Surrogate-model predictions

[ML-estimated HSE06] wurtzite BeO (P63mc), Nb substituting for Be in the first coordination shell of one C atom in place of a host O atom: binding energy, neutral complex from neutral partners = 6.14 eV
[surrogate HSE06] α-quartz SiO2, N on O's site next to a vacancy of Si: defect-pair binding energy for N_O(-1) + v_Si(-4) → N_O–v_Si(-5) = -2.43 eV
[ML-HSE06] CuAu-I ordered InGaAs2, complex of a Ga_In substitution and Zr replacing an In atom, an ordered alloy: binding energy of the neutral pair = -0.02 eV
[surrogate r2SCAN] SiC (P63mc), As_C + V_C complex, q = -1, 4H: migration energy = 4.38 eV
[estimated HSE06] monoclinic HfO2, arsenic replacing an oxygen atom paired with a tungsten atom occupying a hafnium site: charge-conserving binding energy for As_O(-1) + W_Hf(+1) → As_O–W_Hf(0) = 1.21 eV
[ML-estimated HSE06] diamond-cubic Ge, Cr interstitial beside Bi in place of one Ge atom: binding energy evaluated at the conduction band's bottom = 0.21 eV
[ML-estimated HSE06] bulk hexagonal BN, complex of Br at a site normally held by N and F at a site normally held by N at nearest-neighbour separation: neutral binding energy = 1.47 eV
[surrogate HSE06] zinc-blende GaAs, In substituting for Ga paired with Ni substituting for Ga at nearest-neighbour distance: binding energy (attraction positive) for In_Ga(0) + Ni_Ga(0) → In_Ga–Ni_Ga(0) = -0.01 eV
[estimated r2SCAN] Si (Fd-3m), interstitial Co atoms in charge state -1, diamond-cubic: migration enthalpy = 0.35 eV
[surrogate HSE06] hexagonal La2O3, single C atom replacing O next to W on the La sublattice (remark: shallow levels aren't counted): +8/+7 level, VBM-referenced = 1.56 eV
[surrogate r2SCAN] Ga2O3 (C2/m), migration of interstitial palladium, β-phase, charge +2: energy barrier for diffusion (excluding formation) = 0.78 eV
[ML-predicted HSE06] 2H-MoS2 (P63/mmc), Sr in place of one Mo atom beside Fe in place of one Mo atom: neutral complex dissociation energy = 0.34 eV
[surrogate r2SCAN] ZnO (P63mc), vacancy-mediated La_Zn (V_Zn partner) in the -1 charge state, wurtzite: rate-limiting migration barrier = 1.66 eV
[surrogate HSE06] wurtzite GaN, O on N's site next to Si on N's site: binding energy for all-neutral constituents = 2.26 eV
[ML-predicted HSE06] sinoite (Si2N2O), nearest-neighbor pair of an O atom occupying a N site and Cl replacing an O atom: Fermi-level-dependent binding energy at the valence band's top = -0.58 eV
[ML-HSE06] α-Al2O3, S_O-Al_i complex (remark: shallow levels aren't counted): +3/+1 level relative to the VBM = 5.93 eV
[ML-predicted HSE06] hafnon, HfSiO4, Mg occupying one Si site adjacent to substitutional Y on the Hf site (remark: shallow levels aren't counted): energy of the +1/0 transition above the valence band top = 0.48 eV
[ML-HSE06] 2H-AlN, gallium at an aluminum site beside arsenic on the nitrogen site: binding energy at E_F = the valence band's top = 0.4 eV
[estimated HSE06] cubic Sc2O3 (Ia-3), nearest-neighbor pair of P on the O site and substitutional Be on the Sc sublattice: E_B (neutral) = 3.55 eV
[surrogate HSE06] bixbyite In2O3 (Ia-3), Co interstitial beside Hf in place of one In atom: neutral binding energy = -0.43 eV
[ML-predicted HSE06] rutile SnO2, nearest-neighbour pair of As substituting for O and Cu at a site normally held by Sn (remark: shallow levels aren't counted): (-1/-2) level measured from the valence band maximum = 2.54 eV
[ML-predicted HSE06] Hf0.5Zr0.5O2 in hafnia's polar orthorhombic form, with Hf and Zr in alternate (001) planes, fluorine atom at an interstitial site beside aluminum in place of one hafnium atom (remark: shallow levels aren't counted): E(0/-2) − E_VBM = 1.77 eV
[ML-hybrid DFT (HSE06)] C (Fd-3m), vanadium (V, which isn't a vacancy) on C's site next to interstitial Ni (remark: shallow levels aren't counted): (-1/-2) charge transition level above the VBM = 5.17 eV
[estimated HSE06] β-Si3N4, C on the N site paired with a C_Si substitution (remark: shallow levels aren't counted): E(+2/+1) − E_VBM = 0.46 eV
[ML-HSE06] monoclinic ZrO2 (P21/c), interstitial Cu atom next to Cd at a site normally held by Zr (remark: shallow levels aren't counted): +1/0 level, VBM-referenced = 1.03 eV
[ML-predicted r2SCAN] fluorite-type CoSi2, Pd substituting Si and migrating via a Si vacancy: energy barrier for diffusion (excluding formation) = 1.76 eV
[estimated HSE06] ZnSe (F-43m), substitutional Sc on the Zn sublattice diffusing with a Zn vacancy with charge -1, zinc-blende: migration barrier = 1.47 eV
[estimated r2SCAN] InP (F-43m), +3 state of interstitial W atoms, zinc-blende: long-range migration barrier = 1.61 eV
[ML-r2SCAN] GaSb (F-43m), silicon hopping via vacancies, zinc-blende, on Ga's site, paired with a vacancy of Ga, charge -2: long-range migration barrier = 1.86 eV
[ML-estimated HSE06] ceria (CeO2), complex of a C_O substitution and Te in place of one O atom (remark: shallow levels aren't counted): location of ε(+2/0) above the valence band edge = 2.4 eV
[ML-predicted r2SCAN] ZrSiO4, Sb(i) carrying total charge 0, zircon-type: migration enthalpy = 0.41 eV
[ML-estimated r2SCAN] Au (Fm-3m), vacancy-assisted Ba on Au sites (with V_Au), fcc: migration barrier = 1.9 eV